Estimates, from a fitted model

Columns: ML-estimated band gap [electron volts]; ML-estimated microhardness [HV]; ML-estimated highest zone-centre phonon frequency [THz]; ML-estimated enthalpy of formation [eV atom⁻¹]
K₃Bi₂F₉: 4.83, 120, 13.1, -2.69
calcium nitride bromide: 3.05, 382, 12.7, -1.65
CsAl₀.₀₅In₀.₉₅Se₂: 2.65, 103, 8.54, -1.10
Tl0.8In0.94Sn0.06Se2: 1.68, 108, 6.76, -0.56
KGaS2: 3.65, 158, 11.8, -1.26
In₀.₉₅Ga₀.₀₅As₀.₃₇P₀.₆₃: 1.04, 453, 9.85, -0.34
Ta₆VSb₃N₂O₂₈: 3.29, 618, 35.8, -2.25
GaAsS4: 2.78, 224, 13.1, -0.42
Cu₀.₁₇Ag₀.₈₃InTe₂: 0.95, 132, 5.37, -0.30
KSr2Nb2.55Ta0.45O10: 3.44, 634, 27.2, -3.06
Cs₂SrGeS₄: 3.65, 152, 12.5, -1.49
Ba₃GeSb₂Se₈: 1.11, 161, 8.26, -1.17
Lu₀.₂₁Yb₀.₇₉VO₄: 3.71, 803, 27.7, -3.15
Ba₂LiAlO₄: 5.62, 567, 23.5, -3.06
P₀.₈In₀.₂ (Cmce): 0.81, 486, 14.4, -0.16
Cs₃Nb₂AsS₁₁: 2.01, 133, 15.5, -0.95